Values estimated by a neural network for materials that may not exist (not first-principles results)

- P43212 Y2Ge2O7(001) on P-3m1 SrMg2As2(0001): ML-r²SCAN+rVV10 with HSE06 band edges valence band lineup (film measured from the substrate) -4.29 eV
- CuIn3As2Te2 (space group P-4m2), Fe(Cu) center, at the defect's most favorable μ limit: ML-r²SCAN+rVV10 with HSE06 band edges (remark: further charges may be stable) defect formation energy with EF halfway between the VBM and CBM 0.59 eV
- amorphous Sb93Sr7 oxide: ML-r²SCAN (remark: a learned potential made the glass) predicted band gap including tail states 2.40 eV
- amorphous Sb17Te54Se29 (at.%): ML-r²SCAN+D3 (remark: a learned potential made the glass) predicted electronic band gap ignoring tail states 0.92 eV